Values estimated by a neural network for known or invented materials (not first-principles results)

crystal; symmetry; system; functional; remark; result
amorphous HfAlYON (18.3 at.% Hf, 10.3 at.% Al, 9.5 at.% Y, 52.5 at.% O and 9.3 at.% N); -; -; ML-r2SCAN+rVV10; a learned potential made the glass; ρ 7.07 g/cm^3
CdF2(110) with a Cd(0001) overlayer; -; -; ML-r2SCAN+rVV10 with HSE06 band edges; -; Schottky barrier to the conduction band 0.47 eV
VO2F; P2/c; (101)-oriented surface; ML-r2SCAN+rVV10; -; specific surface energy 0.25 J/m^2
PtCoO2(11−20) with a NiAl(110) overlayer; -; -; ML-r2SCAN+rVV10; this method failed a lab check; interface separation energy 2.69 J/m^2
NaK(H6SeO6)(SO4); P21/c; -; ML-DFT-r2SCAN; -; electron band mass 0.69 m_e
In2Ti2Ta2N3; P-3m1; (01-13)-oriented surface; an ML model of the study of adsorption in HSE06+D4 (starting from r2SCAN's structures); -; ΔE_ads of O (HSE06-D4) -1.82 eV
Sr6MnIn(BO3)6; P-1; -; ML-r2SCAN+U, with HSE06's ε∞; -; static dielectric constant ε_0 9.9
F-43m ZnS(110) on Cmc21 Ge2ON2(110); -; -; ML-r2SCAN+rVV10 with HSE06 band edges; -; barrier height for holes going from ZnS to Ge2ON2 0.94 eV
Er2SnSe; I41/amd; -; ML-r2SCAN+rVV10; 4f levels left out; estimated energy band gap 0.00 eV
ReMo2Sn; P2/c; (100) surface; ML-DFT-r2SCAN; -; vacuum work function 4.52 eV
amorphous SiAlON (28.8 at.% Si, 7.7 at.% Al, 52.1 at.% O and 11.4 at.% N); -; -; ML-r2SCAN with HSE06's shift; "a learned potential made the glass; this method failed a lab check"; estimated Tauc gap 5.97 eV
Sc2MgCrC; P4/mmm; -; ML-DFT-r2SCAN; -; shear modulus of elasticity 78 GPa
Tl2GeS4; P21/c; (101) surface; ML-RPBE; -; OH adsorption energy using the revised PBE functional of Hammer, Hansen and Nørskov 1.23 eV
Ba2PaSb3; C2/m; -; ML-r2SCAN+rVV10; -; electron band mass 1.45 m_e
PbTiO3/La0.5Bi0.5ScO3 on PbZrO3(001); -; -; an ML model of a dielectric-dependent hybrid with spin–orbit coupling; this method failed a lab check; barrier height for electrons going from PbTiO3 to La0.5Bi0.5ScO3 1.13 eV
As2TiN2; C2; -; ML-DFT-r2SCAN; -; estimated energy band gap 0.00 eV
KGaBr4; R3c; -; ML-r2SCAN+rVV10; -; hole effective mass 4.5 m_e
Si0.71875Ge0.21875Sn0.0625/SiGe (6.25% Ge), coherently strained to (001)-oriented GaAs; -; -; ML-HSE06 with spin–orbit coupling; this method failed a lab check; barrier height for holes going from Si0.71875Ge0.21875Sn0.0625 to Si0.9375Ge0.0625 0.14 eV
Na2Zr2InSn2Au; P-31m; -; ML-DFT-r2SCAN; -; room-temperature resistivity 77 uOhm cm
LiFe3(SO4)2(OH)6; C2; -; ML-PBEsol+U; without LO-TO splitting; ω_max(Γ) 3652 cm-1
LaAlCdAgSe3S2; Cm; Cd(Ag); ML-DFT-HSE06; further charges may be stable; (+/0) CTL above the VBM 0.98 eV
amorphous Fe–B–P (86 at.% Fe, 8 at.% B and 6 at.% P); -; -; ML-DFT-r2SCAN; "a learned potential made the glass; the modulus is about 15% above a fully relaxed glass's"; elastic modulus 151 GPa
IrSbS; Pca21; -; ML-r2SCAN+rVV10; -; estimated energy band gap 1.46 eV
In4GeS8; F-43m; (110)-oriented surface; ML-r2SCAN+rVV10; -; specific surface energy 0.42 J/m^2
La2SbTe3; P4/nmm; -; ML-r2SCAN+rVV10; -; shear modulus of elasticity 29.8 GPa
NaTaO3/NaTa0.5Sb0.5O3, coherently strained to (001)-oriented CaZr0.75Ti0.25O3; -; -; an ML model of a dielectric-dependent hybrid with spin–orbit coupling; this method failed a lab check; barrier height for electrons going from NaTaO3 to NaTa0.5Sb0.5O3 0.44 eV
amorphous Sb21In21Ge15Te43; -; -; ML-r2SCAN with HSE06's shift; "a learned potential made the glass; this method failed a lab check"; estimated Tauc gap 0.35 eV
Tl2Cu(H2P2O7)2·2H2O; P-1; (001)-oriented surface, from the bulk band edges; ML-DFT-r2SCAN; -; ionization energy 6.44 eV
hexagonal SrAgP(10-10) on top of cubic InP(110); -; -; ML-r2SCAN+rVV10 with HSE06 band edges; -; barrier height for holes going from SrAgP to InP 1.17 eV
Fr2AlTe3O12; R-3m; (10-14)-oriented surface; ML-DFT-r2SCAN; -; specific surface energy 0.78 J/m^2
Mo-terminated SrMoO3(001) with a Sr(001) overlayer; -; -; ML-r2SCAN+rVV10; this method failed a lab check; interface separation energy 2.08 J/m^2
CaCu4Ag; Cmmm; -; ML-DFT-r2SCAN; -; shear modulus of elasticity 39.7 GPa